Machine-learning estimates, not calculations

film of NbC (100) on FeAl₃Si₂ (100) | ML-r²SCAN+rVV10 | ideal work of separation 1.64 J/m2
film of Al (100) on ScAl₃ (110) | ML-r²SCAN+rVV10 | ideal work of separation 2.31 J/m2
film of SrF₂ (110) on Cu₃TaTe₄ (110) | ML-r²SCAN+rVV10 | ideal work of separation 0.47 J/m2
R-3m PdCoO2(01-15) on Pnma SrCaSi(001) | ML-r²SCAN+rVV10 (remark: this method failed a lab check: work of separation) | ideal work of separation 2.57 J/m2
film of ZrSi₂ (001) on NiSi₂ (110) | ML-r²SCAN+rVV10 | ideal work of separation 2.13 J/m2
Li (110)/corundum-type In₂O₃ (112̄0) interface | ML-r²SCAN+rVV10 (remark: this method failed a lab check: a work of adhesion's change between two substrates) | ideal work of separation 2.88 J/m2
film of TaMoN (001) on IrGe₄ (101̄0) | ML-r²SCAN+rVV10 | ideal work of separation 1.45 J/m2
Cu₃Au (111)/polar orthorhombic hafnia-type HfO₂ (100) interface | ML-r²SCAN+rVV10 (remark: this method failed a lab check: a work of adhesion's change between two substrates) | ideal work of separation 0.86 J/m2
Pt (001)/LiTaO₃ (112̄0) interface | ML-r²SCAN+rVV10 (remark: this method failed a lab check: a work of adhesion's change between two substrates) | ideal work of separation 1.22 J/m2
film of TbAs (100) on MgPd (100) | ML-r²SCAN+rVV10 | ideal work of separation 1.97 J/m2
film of AlGaN₂ (010) [wurtzite (10-10)] on Cu₂MgSiS₄ (110) | ML-r²SCAN+rVV10 | ideal work of separation 0.86 J/m2
film of NiSb₂ (010) on hexagonal Co (0001) | ML-r²SCAN+rVV10 | ideal work of separation 2.01 J/m2
RuAl (110)/Sc-terminated ScB₂ (112̄1) interface | ML-r²SCAN+rVV10 (remark: this method has passed no lab check, and failed one on pairs that react) | ideal work of separation 2.79 J/m2
film of cubic C (110) on MgH₂ (100) | ML-r²SCAN+rVV10 | ideal work of separation 3.82 J/m2
film of TmOI (001) on BiFeO₃ (112̄0) | ML-r²SCAN+rVV10 | ideal work of separation 0.33 J/m2
film of CaAg (001) on TaP (001) | ML-r²SCAN+rVV10 | ideal work of separation 2.5 J/m2
film of Ag (110) on MgCu₂ (111) | ML-r²SCAN+rVV10 | ideal work of separation 2.41 J/m2
film of Ta (110) on Y₂GeO₅ (110) | ML-r²SCAN+rVV10 (remark: this method failed a lab check: work of separation) | ideal work of separation 2.61 J/m2
film of TaN (101̄1) [P6̄m2] on TaRu (110) | ML-r²SCAN+rVV10 | ideal work of separation 4.85 J/m2
Pnma GdAlO3(100) on Fm-3m K2S(110) | ML-r²SCAN+rVV10 | ideal work of separation 0.97 J/m2
film of PdAs₂ (111) on Ta₃AlC₂ (0001) | ML-r²SCAN+rVV10 | ideal work of separation 3.51 J/m2
film of ScGe₂ (021) on Al (111) | ML-r²SCAN+rVV10 | ideal work of separation 1.83 J/m2
Ru (0001)/Mo₂C (111) interface | ML-r²SCAN+rVV10 (remark: this method has passed no lab check, and failed one on pairs that react) | ideal work of separation 4.28 J/m2
film of In₄Se₃ (010) on KTaO₃ (100) | ML-r²SCAN+rVV10 | ideal work of separation 0.31 J/m2
film of LuS (100) on TlSbTe₂ (112̄0) | ML-r²SCAN+rVV10 (remark: this method failed a lab check: work of separation) | ideal work of separation 0.96 J/m2
Fd-3m PrPt2(110) on Fm-3m Mg2Si(110) | ML-r²SCAN+rVV10 (remark: this method failed a lab check: work of separation) | ideal work of separation 2.48 J/m2
film of BaCu₂Se₂ (001) on YPO₄ (110) | ML-r²SCAN+rVV10 | ideal work of separation 0.61 J/m2
film of TmAu (111) on LiCl (100) | ML-r²SCAN+rVV10 (remark: this method failed a lab check: work of separation) | ideal work of separation 0.59 J/m2
film of LaMg₃ (100) on Li (100) | ML-r²SCAN+rVV10 | ideal work of separation 1.13 J/m2
film of TbAs (100) on ZnTe (100) | ML-r²SCAN+rVV10 (remark: this method failed a lab check: work of separation) | ideal work of separation 0.86 J/m2
Pb (111)/TiAl-terminated Ti₃AlC (001) interface | ML-r²SCAN+rVV10 (remark: this method has passed no lab check, and failed one on pairs that react) | ideal work of separation 1.69 J/m2
film of RbSmS₂ (101̄4) on CuInTe₂ (110) | ML-r²SCAN+rVV10 | ideal work of separation 0.48 J/m2